Cd₂₇NO₂₆ in F-43m by ML-HSEsol -> estimated band gap Eg 0.00 eV
Y5Nb4Zn2Se11 in Amm2 by ML-GW (G0W0@HSE06) -> estimated band gap Eg 0.64 eV
SnCaSe₂ in I4₁/amd by ML-DD-r2SCANH with spin-orbit coupling -> estimated band gap Eg 0.76 eV
Ga₆Sr₄O₁₂Te in I-43m by ML-HSE06 hybrid DFT -> estimated band gap Eg 3.28 eV